Note: every value here is a machine-learned estimate of the named method's result; none was calculated or measured. Some random noise has been added.

The predicted segregation energy per atom (most stable interface position minus a position inside the semiconductor) for Bi at a site normally held by Si at an interface site in the NbIr (relaxed from COD 2310164)/Si (110) stack (remark: an idealized interface), using estimated DFT-r2SCAN, is -1.0 eV.
[estimated DFT-r2SCAN] The relaxed separation energy per unit area for Rh (111) bonded to Pt-terminated PtCoO2 (0001) (delafossite type) with an amount of N equivalent to 0.43 ML in between (remark: not checked against measurements) is 3.7 J/m^2.
The binding energy (positive if they attract) (between neutral defects) that estimated DFT-HSE06 assigns to Ni on Ge's site next to Ru on Ge's site in zinc-blende SiGe (F-43m, an ordered alloy) is 0.1 eV.
For the Ag-Ru pair (Ag_i–Ru_i) in α-quartz germanium dioxide (P3_121), the E_bind (> 0 is attractive) for neutral pair from neutral constituents at the estimated DFT-HSE06 level of theory is about 0.94 eV.
The pair binding energy for the first-neighbour pair formed by an adsorbed O atom and C at a site normally held by S in 1L WS2 (remark: all defects neutral), according to estimated DFT-HSE06, is 2.9 eV.
With estimated DFT-r2SCAN, the relaxed work of adhesion for the W (110)/Sr-terminated SrVO3 (001) (cubic perovskite type) interface with B at 0.92 monolayer coverage (remark: not checked against measurements) is 1.2 J/m^2.
For the pair binding energy for neutral defects (positive means attraction) of Cd on Ge's site next to P on Ge's site in zinc-blende SiGe (F-43m, an ordered alloy), estimated DFT-HSE06 yields 1.2 eV.
[estimated DFT-HSE06] The binding energy of the complex (energy cost of separating the pair) for neutral defects for a nearest-neighbor Sc_Si–P_Ge pair in zinc-blende SiGe (F-43m, an ordered alloy) is 1.80 eV.
In estimated DFT-HSE06, the association energy for neutral defects (isolated defects minus complex) associated with the N interstitial neighboring an Al monovacancy in AlAs is 1.91 eV.
The entry for P on the Ge sublattice at an interface site in the PtGe2 (CaCl2 type)/Ge (001) stack (remark: an idealized interface) records the estimated DFT-r2SCAN best-site segregation energy (interface minus semiconductor interior) as about -1.01 eV.
